Surrogate-model predictions

crystal, functional, remark, work per unit area to separate the interface into two free surfaces [J m⁻²]
orthorhombic SrZrO3(101) grown on cubic ZnSe(100), ML-predicted r2SCAN+rVV10, -, 1.2
rhombohedral NaHoS2(0001) grown on rhombohedral Sb2TeSe2(0001), ML-predicted r2SCAN+rVV10, -, 0.3
P4/nmm ZrSiSe(001) on F-43m ZnTe(110), ML-predicted r2SCAN+rVV10, this method failed a lab check: work of separation, 0.2
hexagonal NbB2(0001) grown on C15 LuIr2(111), ML-predicted r2SCAN+rVV10, -, 6.1
trigonal TiTe2(0001) grown on tetragonal WSi2(110), ML-predicted r2SCAN+rVV10, -, 1
F-43m AlAs(111)A on F-43m GaAs(111)B, ML-predicted r2SCAN+rVV10, -, 2.4
hexagonal GaN(11-20) grown on orthorhombic BaSiN2(010), ML-predicted r2SCAN+rVV10, -, 0.6
trigonal Sm2O2S(01-11) grown on hexagonal ZnO(11-20), ML-predicted r2SCAN+rVV10, -, 1.3
trigonal GeO2(10-10) grown on monoclinic ZrS3(001), ML-predicted r2SCAN+rVV10, -, 0.2
Pnma Mg2SiO4(010) on P42/mnm TiO2(100), ML-predicted r2SCAN+rVV10, -, 1.6
R-3m SmSI(0001) on I-42d CuPN2(100), ML-predicted r2SCAN+rVV10, -, 0.4
B2 YAg(110) grown on rhombohedral IrF3(01-12), ML-predicted r2SCAN+rVV10, this method failed a lab check: work of separation, 3.5